ML estimates for real and hypothetical materials.

(10-13)-oriented hexagonal K2NaP surface (No. 194), from the bulk band edges by ML-r2SCAN+rVV10 → ionization potential 2.12 eV